## Ca3LaCo4Si12 (Pmmn), (201) surface
ML-r²SCAN results
surface energy: 1.29 J m⁻²

## Ti3FeB5 (P-62m), (11-21) surface
ML-r²SCAN results
surface energy: 3.15 J m⁻²